Surrogate-model predictions for known or invented materials (not simulated directly)

[an ML model of the study of adsorption in HSE06+D4 (starting from r²SCAN's structures)] Pt4Fe3Si in Pmmm, No. 47, (112) surface: adsorption energy of CO by HSE06+D4 = -1.55 eV
[ML-RPBE] RbGeSb in P63mc, No. 186, (10-10) surface: adsorption energy of O by RPBE = 0.00 eV
[ML-r2SCAN meta-GGA] vanadium diselenide in P-3m1, No. 164, (0001) surface: adsorption energy of H by r2SCAN = 0.34 eV
[ML-RPBE] GaZn5Ni4 in C2/m, No. 12, (001) surface: adsorption energy of H by RPBE = -0.16 eV
[ML-RPBE] V2TiC in Cmmm, No. 65, (041) surface: adsorption energy of S by RPBE = -3.45 eV
[an ML model of the study of adsorption in HSE06 (starting from r²SCAN's structures)] MgAg2GeSeS3 in Cm, No. 8, (010) surface: adsorption energy of CO by HSE06 = -0.45 eV
[ML-RPBE] Sn2PdRhBa in I-4m2, No. 119, (211) surface: adsorption energy of OH by RPBE = -0.59 eV
[ML-RPBE] Al5Ag3 in R32, No. 155, (0001) surface: adsorption energy of H by RPBE = 0.18 eV
[ML-r2SCAN meta-GGA] Os2TaMg in Fm-3m, No. 225, (110) surface: adsorption energy of O by r2SCAN = -1.71 eV
[ML-RPBE] tantalum(V) oxide in C2/c, No. 15, (100) surface: adsorption energy of CO by RPBE = -0.27 eV
[ML-RPBE] Cu3Na2Sb in P4332, No. 212, (111) surface: adsorption energy of N by RPBE = 0.81 eV
[an ML model of the study of adsorption in HSE06 (starting from r²SCAN's structures)] C8H14I2N2 in Cmce, (110) surface: adsorption energy of S by HSE06 = 0.75 eV
[ML-BEEF-vdW, on RPBE's structures] Sn4IrRh3 in Pm, No. 6, (111) surface: adsorption energy of O by BEEF-vdW = 0.85 eV
[ML-RPBE] TiRu2P3 in C2/m, (131) surface: adsorption energy of CO by RPBE = -1.34 eV
[ML-RPBE] BiBa4O3 in Pm-3m, No. 221, (110) surface: adsorption energy of H by RPBE = -0.59 eV
[ML-RPBE] Zr2SbC in P63/mmc, No. 194, (0001) surface: adsorption energy of H by RPBE = -1.07 eV